Al<sub>3</sub>Sc(111) in contact with TiO<sub>2</sub>(101) (anatase structure); ML-r2SCAN+rVV10 (remark: this method failed a lab check); reversible work per unit area to separate the interface into two free surfaces: 1.2 J m⁻²
La<sub>3</sub>YZn<sub>8</sub>In<sub>27</sub>Cu<sub>9</sub> (P-3m1), (10-12) surface plane; an ML model of the study of adsorption in HSE06 (starting from r2SCAN's structures); HSE06 adsorption energy of H: -0.2 eV
Rb<sub>10</sub>ZrTlV<sub>3</sub>Se<sub>15</sub> (P-42<sub>1</sub>m); ML-r2SCAN+rVV10, quasi-harmonic to first order; r²SCAN orientation-averaged coefficient of linear thermal expansion at 300 K: 25 ppm/°C
Ba<sub>3</sub>Sr<sub>3</sub>Zn<sub>18</sub>Cu<sub>4</sub>Pt<sub>8</sub> (P4mm); ML-r2SCAN; estimated bandgap energy: 0.0 eV
La<sub>0.5</sub>Bi<sub>0.5</sub>ScO<sub>3</sub>/SrSnO<sub>3</sub>, pseudomorphic on PbTiO<sub>3</sub>(001); an ML model of a dielectric-dependent hybrid with spin–orbit coupling (remark: this method failed a lab check); conduction-band offset (SrSnO<sub>3</sub> minus La<sub>0.5</sub>Bi<sub>0.5</sub>ScO<sub>3</sub>): -0.8 eV
Y<sub>8</sub>As<sub>4</sub>PS<sub>3</sub> (R-3m); ML-r2SCAN; compression modulus: 88 GPa
La (P6<sub>3</sub>/mmc), Ge in dilute solid solution; ML-r2SCAN; heat of solution ΔH<sub>sol</sub> from the pure element: -1.4 eV
amorphous Zr57Al37B6 oxynitride with 50% N; ML-r2SCAN (remark: a learned potential made the glass); static dielectric constant ε<sub>0</sub>: 21
MgTiSiTeO<sub>8</sub> (P-1); ML-r2SCAN; ε<sub>s</sub>: 15
NaGe<sub>2</sub>Br<sub>5</sub> (P1), (10-1) surface plane; ML-r2SCAN+rVV10; specific surface energy: 0.2 J m⁻²
HfIr<sub>3</sub> contact on Ge(111); ML-r2SCAN; interfacial energy: 0.8 J m⁻²
AgSbO<sub>2</sub> (R-3m), (01-15) surface plane, from the bulk band edges; ML-r2SCAN; IP: 4.6 eV